A fitted model's guesses for materials that may not exist (not first-principles results).

compound & theory & remark & ΔV$_{th}$ [V] \\
\hline
amorphous SiO$_{2}$/HfO$_{2}$ interface modified by an oxide layer of 75 at.% Th and 25 at.% Nb on a cation basis & ML-r2SCAN meta-GGA & a learned potential made the glass; this method failed a lab check; the HfO2 is largely crystalline & -0.289 \\
amorphous SiO$_{2}$/HfO$_{2}$ interface modified by an oxide layer of 75 at.% Ti and 25 at.% Sm on a cation basis & ML-r2SCAN meta-GGA & a learned potential made the glass; this method failed a lab check; the HfO2 is largely crystalline & -0.159 \\
amorphous SiO$_{2}$/HfO$_{2}$ interface modified by an oxide layer of 75 at.% Nb and 25 at.% Ce on a cation basis & ML-r2SCAN meta-GGA & a learned potential made the glass; this method failed a lab check; the HfO2 is largely crystalline & -0.384 \\
amorphous SiO$_{2}$/HfO$_{2}$ interface modified by an oxide layer of 50 at.% Lu and 50 at.% Zr on a cation basis & ML-r2SCAN meta-GGA & a learned potential made the glass; this method failed a lab check; the HfO2 is largely crystalline & -0.143 \\
amorphous SiO$_{2}$/HfO$_{2}$ interface modified by an oxide layer of 50 at.% Ba and 50 at.% Be on a cation basis & ML-r2SCAN meta-GGA & a learned potential made the glass; this method failed a lab check; the HfO2 is largely crystalline & -0.830 \\
a-SiO$_{2}$/a-HfO$_{2}$ interface with WO_x interlayer (W dose 3.6×10¹⁴ cm⁻²) & ML-r2SCAN meta-GGA & a learned potential made the glass; this method failed a lab check; the HfO2 is largely crystalline & -0.222 \\
amorphous SiO2/HfO2 with an oxide layer of 75% W and 25% P & ML-r2SCAN meta-GGA & a learned potential made the glass; this method failed a lab check; the HfO2 is largely crystalline & -0.269 \\
stack with Pa oxide between amorphous SiO$_{2}$ and amorphous HfO$_{2}$ & ML-r2SCAN meta-GGA & a learned potential made the glass; this method failed a lab check; the HfO2 is largely crystalline & -0.213 \\
SiO$_{2}$/HfO$_{2}$ (amorphous, oxide dipole layer with Ba/Sm = 50/50, Ba + Sm dose: 3.6×10¹⁴ atoms/cm²) & ML-r2SCAN meta-GGA & a learned potential made the glass; this method failed a lab check; the HfO2 is largely crystalline & -1.003 \\
amorphous SiO$_{2}$/HfO$_{2}$ interface modified by an oxide layer of 75 at.% Eu and 25 at.% Mo on a cation basis & ML-r2SCAN meta-GGA & a learned potential made the glass; this method failed a lab check; the HfO2 is largely crystalline & -0.334 \\
amorphous SiO$_{2}$/HfO$_{2}$ interface modified by an oxide layer of 50 at.% C and 50 at.% Ti on a cation basis & ML-r2SCAN meta-GGA & a learned potential made the glass; this method failed a lab check; the HfO2 is largely crystalline & -0.274 \\
amorphous SiO2/HfO2 with an oxide layer of 75% Pb and 25% Ga & ML-r2SCAN meta-GGA & a learned potential made the glass; this method failed a lab check; the HfO2 is largely crystalline & -0.769 \\